According to ML-r2SCAN, the Hf3Ge2/Si(100) interface, with Te segregated at the interface has an interfacial energy of 0.86 J/m². According to ML-r2SCAN, amorphous SiSrMgOxNy (Si:Sr:Mg = 40:37:23, O:N = 77:23) (remark: a learned potential made the glass) has a predicted band gap including tail states of 2.86 eV. At the ML-r2SCAN level, Mg11BeSi12NAs23(12-2) in P1, triclinic shows a γ_surf of 0.76 J/m². At the ML-r²SCAN+U level, Rh2Mo3O12 in R-3 shows an electron band mass of 3.8 mₑ. According to ML-HSE06, a Ge_Zn center in kesterite-type Cu2ZnGeSe4 (remark: further charges may be stable) has an ε(+1/0) − E_v of 0.65 eV. At the ML-r2SCAN level, barium strontium vanadium oxide (Ba3Sr2V3O13) in P-3, trigonal shows a high-frequency dielectric constant ε_∞ (r2SCAN) of 3.45. At the ML-r2SCAN level, the Sr-Zn-Pd compound Sr6Zn7Pd4 in Pc, monoclinic shows a rigidity modulus of 17.9 GPa. According to ML-HSE06+SOC, In0.4375Ga0.5625P/Al0.0625Ga0.9375As0.5P0.5 on In0.4375Ga0.5625P(001) (remark: this method failed a lab check) has a barrier height for holes going from In0.4375Ga0.5625P to Al0.0625Ga0.9375As0.5P0.5 of -0.27 eV. According to ML-r²SCAN+rVV10, Bi(0001) bonded to TaN-terminated Ta2N(−12−11) (ε-Fe2N type) (remark: this method failed a lab check) has a separation work of 1.52 J/m². At the ML-r2SCAN level, a (110)-oriented surface of copper iron oxide (Cu6FeO8) in Fm-3m, cubic shows an E_ad of H using r²SCAN of -1.69 eV. According to ML-r²SCAN with HSE06 band edges, the TiNi/GaSb(110) interface (remark: this method failed a lab check) has a φ_Bn of 0.21 eV. At the ML-r²SCAN+rVV10 with HSE06 band edges level, a P-3m1 TiTe2(0001)/R-3c AlF3(0001) stack (remark: this method failed a lab check) shows a φ_Bn of 1.81 eV.